Machine-learning estimates, not calculations

* TiN(001) on wurtzite-type GaN(10−10): ML-r²SCAN+rVV10 (remark: this method failed its lab check) reversible work per unit area to separate the interface into two free surfaces 1.23 J/m²